Estimates, from a fitted model

Columns: ML-estimated lattice parameter c [Å]; ML-estimated melting temperature [K]; ML-estimated volume per atom [Å³]
Nb3FeSe6 (P6322): 11.93 1540 19.74
PrCoP0.06As0.94O (P4/nmm): 8.64 1752 16.83
Ni1 O3 V1 (R-3): 13.07 1751 9.73
Cl4 H10 Li4 O2 V1 (I-42d): 9.26 575 11.94
NbSmInC (P63/mmc): 15.31 1919 18.68
CeSn1.98As0.02Pt2 (P4/nmm): 10.98 1661 21.7
H1 O5 P1 Rb1 Y1 (P43212): 9.47 1296 13.32
Al5 F21 Sm2 (P41212): 10.80 1156 13.04
Nb0.91Ta0.09S2 (P63/mmc): 15.14 1559 19.48
Cl2 Hg4 Pb6 S21 Si6 (P63/m): 7.99 1053 23.8
Co3 In2 Se2 (R-3m): 14.03 1147 17.03